Crystal & Symmetry & System & Method & Remark & Result \\
\hline
CaNd$_5$Ba$_3$ (11$\bar{2}$2) surface & P6$_3$/mcm, #193 & - & ML-r2SCAN meta-GGA & - & work function φ 2.70 eV \\
P$_5$Ru$_5$S$_2$ & R$\bar{3}$m, #166 & - & ML-r2SCAN+rVV10 & - & plasma frequency ω$_p$ 2.90 eV \\
ZnIn2SnN4 & R-3 & In vacancy & ML-HSE06 hybrid DFT & further charges may be stable & acceptor level (-/0) above E$_v$ 1.14 eV \\
Mg$_4$TeSe$_3$ & R$\bar{3}$m, #166 & - & ML-r2SCAN meta-GGA & - & r2SCAN-calculated ε$_{inf}$ 6.35 \\
Ba$_2$ScMoO$_6$ & P4$_2$/mnm, #136 & - & ML-r2SCAN+U & without LO-TO splitting & highest-frequency Γ mode without LO–TO splitting 791 cm⁻¹ \\
MnOs$_3$ electrode on ZrO$_2$, with 7 O/nm² at the interface & - & - & ML-r2SCAN meta-GGA & a learned potential made the glass; this method failed a lab check & effective workfunction Φ$_{eff}$ 5.14 eV \\
Al$_{0.45}$Zn$_{0.44}$Ca$_{0.11}$O$_{0.94}$N$_{0.19}$ glass & - & - & ML-r2SCAN+rVV10 & a learned potential made the glass & ΔE$_f$ -2.28 eV per atom \\
Mn3V2Si3O12 & P-1 & - & ML-r2SCAN+U & - & bulk elastic modulus 156 GPa \\
vanadium(III) oxyfluoride & P2$_1$/c, #14 & - & ML-HSE06 hybrid DFT & - & electronic dielectric constant 4.01 \\
Bi$_2$S (201) surface & Pnnm, #58 & - & ML-r2SCAN meta-GGA & - & work function φ 4.10 eV \\
Ir$_3$Si electrode on Al$_2$O$_3$ & - & - & ML-r2SCAN meta-GGA & a learned potential made the glass & work of adhesion W$_{ad}$ for rigid separation 1.45 J/m2 \\
La$_2$O$_3$-HfO$_2$-ZrO$_2$ glass (molar ratio 35.1:45.9:18.9) & - & - & ML-r2SCAN with HSE06's shift & a learned potential made the glass; this method failed a lab check & estimated Tauc gap energy E$_T$ 5.32 eV \\
As$_{42}$Se$_{31}$Ge$_{27}$ glass & - & - & ML-r2SCAN+rVV10 & a learned potential made the glass & Young's modulus E 28.5 GPa \\
HfMgRh4Ga2 & P4/mmm & - & ML-r2SCAN meta-GGA & - & plasma frequency ω$_p$ 3.13 eV \\
AgPd2Pt5 & I4/mmm & (114) surface & ML-RPBE & - & adsorption energy of atomic hydrogen at the GGA-RPBE level -0.43 eV \\
MgO-SiO$_2$-GeO$_2$ glass (molar ratio 64:23:13) & - & - & ML-r2SCAN+rVV10 & a learned potential made the glass & dens. 3.21 g cm⁻³ \\
Ba$_3$GaN$_3$ & P2$_1$/c, #14 & $\mathrm{Eu_{Ba}}$ & ML-HSE06 hybrid DFT & further charges may be stable & donor level (0/+) above E$_v$ 1.16 eV \\
CuMnGaSe3 & Cc & - & ML-r2SCAN+rVV10 & - & shear modulus of elasticity 22.9 GPa \\
PtCr$_2$ (211) surface & Fm$\bar{3}$m, #225 & - & ML-r2SCAN meta-GGA & - & work function φ 4.26 eV \\
Ti$_5$Al$_{24}$ & I$\bar{4}$3m, #217 & - & ML-r2SCAN meta-GGA & - & estimated band-gap energy 0.00 eV \\
Hf2Mg7Ti2N10 & C2/m & - & ML-r2SCAN meta-GGA & - & r2SCAN-calculated ε$_{inf}$ 7.84 \\
Ca$_2$Rh$_3$Sn$_5$ & Cmc2$_1$, #36 & - & ML-r2SCAN meta-GGA & - & bulk elastic modulus 92 GPa \\
copper(II) pyrophosphate & C2/c, #15 & - & ML-PBEsol+U & without LO-TO splitting & highest-frequency Γ mode without LO–TO splitting 1184 cm⁻¹ \\
Sr$_2$HgIn$_3$ (11$\bar{2}$) surface & Cm, #8 & - & ML-r2SCAN meta-GGA & - & work function φ 3.41 eV \\